Machine-learning estimates for materials that may not exist (not first-principles results):

a-Si₀.₄₁Te₀.₃₇In₀.₂₂ | ML-r²SCAN with HSE06's shift (remark: a learned potential made the glass; this method failed a lab check) | predicted Tauc band gap 0.7 eV
a-Hf₀.₈Ca₀.₂O₁.₈ on a GaN substrate | ML-r²SCAN with hybrid band edges (remark: a learned potential made the glass; this method failed a lab check) | conduction band offset (CBO, Hf₀.₈Ca₀.₂O₁.₈ relative to GaN) 1.9 eV
AlLaO₆Se (P3̄1c) | ML-r²SCAN | hole effective mass m_p* 4 m0
O-terminated diamond (100)/Zr₂Rh interface | ML-r²SCAN with HSE06 band edges (remark: this method failed a lab check) | n-type barrier height 3.3 eV